RbGaP [P3̄m1, #164], (101̄1) slab by ML-DFT (r2SCAN) -> γ_surf 0.21 J m⁻²
Ag₂CuAu [I4/mmm, #139], (112) slab by ML-DFT (r2SCAN) -> γ_surf 1.03 J m⁻²
SnZr₂O [Pnna, #52], (001) slab by ML-DFT (r2SCAN) -> γ_surf 1.09 J m⁻²
WFeAs [Pnma, #62], (011) slab by ML-DFT (r2SCAN) -> γ_surf 1.20 J m⁻²
LiSrSb [Pnma], (101) surface by ML-DFT (r2SCAN) -> γ_surf 0.66 J m⁻²
gallium vanadate [Cmcm, #63], (023) slab by ML-DFT (r2SCAN) -> γ_surf 0.72 J m⁻²
UNi₂As₂ [P4/nmm, #129], (001) slab by ML-DFT (r2SCAN) -> γ_surf 1.26 J m⁻²
Zr₂Ga₃ [P4/nmm, #129], (110) slab by ML-r2SCAN+rVV10 -> γ_surf 1.81 J m⁻²